Machine-learning estimates, not calculations

{"compound": "monoclinic ZrO2", "space_group": "P21/c", "system": "nearest-neighbor pair of a W_Zr substitution and a F_O substitution", "method": "surrogate HSE06", "charge-neutral pair binding energy [eV]": 0.59}
{"compound": "alpha-GaN", "system": "nearest-neighbour pair of the Y_Ga substitutional defect and substitutional Mn on the Ga site", "method": "ML-HSE06", "binding energy (Fermi level at mid-gap) [eV]": 0.24}
{"compound": "w-AlN", "system": "P at an Al site beside Hf replacing an Al atom", "method": "ML-HSE06", "defect-pair binding energy for Hf_Al(+1) + P_Al(-2) → Hf_Al–P_Al(-1) [eV]": 1.97}
{"compound": "germanium", "system": "one Na atom in place of a host Ge atom next to Pd on the Ge sublattice", "method": "ML-estimated HSE06", "binding energy for Na_Ge(-1) + Pd_Ge(-1) → Na_Ge–Pd_Ge(-2) [eV]": 1.4}
{"compound": "4H-SiC", "system": "substitutional C on the Si site paired with one Se atom in place of a host Si atom at nearest-neighbour distance", "method": "estimated HSE06", "binding energy (positive if they attract) (C_Si(0) + Se_Si(+2) → C_Si–Se_Si(+2)) [eV]": 0.15}
{"compound": "β-Si3N4", "system": "missing Si atom beside As in place of one N atom", "method": "estimated HSE06", "binding energy when E_F lies at mid-gap [eV]": 4.18}
{"compound": "ZB GaAs", "system": "substitutional N on the As sublattice paired with a C interstitial", "method": "ML-predicted HSE06", "binding energy (positive if they attract) (N_As(0) + C_i(-1) → N_As–C_i(-1)) [eV]": 1.14}
{"compound": "β-Ga2O3", "system": "nearest-neighbor pair of a Cr atom at an interstitial site and a S atom occupying an O site", "method": "surrogate HSE06", "binding energy for all-neutral constituents [eV]": 0.14}
{"compound": "zinc-blende GaP", "space_group": "F-43m", "system": "nearest-neighbor pair of a Sn_Ga substitution and a Se atom occupying a P site", "method": "ML-estimated HSE06", "binding energy (positive if they attract) (Se_P(+1) + Sn_Ga(+1) → Se_P–Sn_Ga(+2)) [eV]": -0.57}
{"compound": "monoclinic HfO2", "system": "Nb on Hf's site next to interstitial Cr", "method": "estimated HSE06", "energy gain upon Nb_Hf(-1) + Cr_i(0) → Nb_Hf–Cr_i(-1) [eV]": 0.59}
{"compound": "cubic In2O3", "system": "P_O substitution beside Fe replacing an In atom", "method": "surrogate HSE06", "Fermi-level-dependent binding energy at the conduction band's bottom [eV]": 0.43}
{"compound": "HfZrO4", "space_group": "Pc", "system": "complex of In substituting for Zr and a K atom occupying a Hf site, an ordered alloy", "method": "surrogate HSE06", "binding energy, neutral complex from neutral partners [eV]": 0.99}
{"compound": "diamond cubic Si", "system": "one Sr atom in place of a host Si atom adjacent to Sn occupying one Si site", "method": "ML-predicted HSE06", "binding energy when E_F lies at the valence band's top [eV]": 0.4}
{"compound": "α-quartz SiO2", "system": "one Te atom in place of a host O atom paired with the Sr_Si substitutional defect at nearest-neighbour distance", "method": "estimated HSE06", "binding energy with the Fermi level at the valence band's top [eV]": 5.32}